At the ML-r2SCAN+rVV10 level, a film of rhombohedral RbNdO2(10-14) on hexagonal InN(11-20) (remark: this method failed a lab check) shows an ideal work of separation of 1.18 J m⁻².
At the ML-r2SCAN+rVV10 with HSE06 band edges level, a cubic Si(110)/cubic TmNiSb(110) stack (remark: 4f levels left out) shows a VBM of Si relative to TmNiSb of -0.27 eV.
According to ML-r²SCAN, S as a dilute alloying solute in iridium in Fm-3m, no. 225 has an enthalpy of solution from the pure element of 2.83 eV.
At the ML-r2SCAN+rVV10 level, a film of orthorhombic SrSn(010) on orthorhombic RuSb2(101) (remark: this method failed a lab check) shows an ideal work of separation of 1.32 J m⁻².
According to ML-r2SCAN+rVV10, the MgGa4Se7(0 0 1) surface in Imm2, no. 44 has an ionisation energy of 5.93 eV.
According to ML-r2SCAN+rVV10 with HSE06 band edges, R32 Ni3S2(10-11) on C2/c NdB3O6(10-1) (remark: this method failed a lab check; 4f levels left out) has an electron Schottky barrier of 3.97 eV.
At the ML-r²SCAN level, crystalline SnWN2 on amorphous HfO2 with 2 O/nm² between them (remark: a learned potential made the glass; this method failed a lab check) shows a WF_eff of 4.53 eV.
At the ML-r²SCAN level, Ba2Al2Ge2P in I4/mmm, no. 139 shows a rigidity modulus of 24.2 GPa.
At the ML-r²SCAN level, Pb2CaTeS6 in P21/c, no. 14 shows a bulk elastic modulus of 41.5 GPa.
According to ML-r2SCAN+rVV10 with HSE06 band edges, BaSO4(100) (baryte type) with an Os(0001) overlayer has an electron Schottky barrier of 3.54 eV.
According to ML-HSE06+SOC, an InxGa1−xAs (x = 0.6875)/Al0.125Ga0.875As0.625Sb0.375 heterostructure grown on InAs(001) (remark: this method failed a lab check) has a VBM of In0.6875Ga0.3125As relative to Al0.125Ga0.875As0.625Sb0.375 of -0.30 eV.
At the ML-r²SCAN level, the Th3Ru4Al(10-11) surface in R-3m, no. 166 shows a surface energy σ of 1.30 J m⁻².